Surrogate-model predictions

crystal	symmetry	case	functional	remark	result
bixbyite In2O3	Ia-3	one Zr atom in place of a host In atom with one S atom in place of a host O atom as its nearest neighbour	ML-predicted HSE06	shallow levels aren't counted	transition level above valence band (+5/+3) 0.56 eV
wurtzite AlN	-	interstitial Fe atom with one As atom in place of a host N atom as its nearest neighbour	ML-predicted HSE06	-	pair binding energy at total charge +1 0.34 eV
hafnon, HfSiO4	-	complex of In on the Si site and substitutional Zr on the Si sublattice	surrogate HSE06	shallow levels aren't counted	(0/-1) level measured from the valence band maximum 0.92 eV
Si	Fd-3m	vacancy-mediated Ni_Si (V_Si partner) in charge state 0, diamond-cubic	estimated r2SCAN	-	migration barrier 1.2 eV